Learned estimates of DFT results for possibly hypothetical materials

With an ML model of a dielectric-dependent hybrid+SOC, we obtain for a Sr0.5Pb0.5Ti0.75Ge0.25O3/K0.5Na0.5TaO3 heterostructure on a (001) LaAl0.75Sc0.25O3 substrate (remark: this method failed a lab check) a valence-band edge of Sr0.5Pb0.5Ti0.75Ge0.25O3 above that of K0.5Na0.5TaO3 of 1.37 eV.
Calculations on rhombohedral ordered Hf2.5Zr2.5ZnN6 in R-3m with ML-PBEsol yield a bulk modulus of 236 GPa.
With ML-r²SCAN, we obtain for Rb3Na2InO4 in P2/m an effective hole mass of 8.4 mₑ.
Calculations on rhombohedral Cl9Cs3Lu2 in R-3c with ML-r2SCAN+rVV10 yield a predicted band gap of 5.48 eV.
Calculations on V_P in monoclinic BGeP3Zn in C2/m with ML-HSE06 (remark: further charges may be stable) yield an E(-1/0) - E_VBM of 0.44 eV.
With ML-r2SCAN with hybrid band edges, we obtain for a-Er0.6Hf0.4O1.7 deposited on 4H-SiC (remark: a learned potential made the glass; this method failed a lab check; 4f levels left out) an electron barrier height of 0.37 eV.
Calculations on amorphous Ta83Pb9Si8 oxynitride with 22% N with ML-r2SCAN+rVV10 (remark: a learned potential made the glass) yield an elastic modulus (E) of 102 GPa.
Calculations on amorphous Mn53Ba25B22 alloy with ML-r²SCAN (remark: a learned potential made the glass) yield a density of 4.87 g/cm³.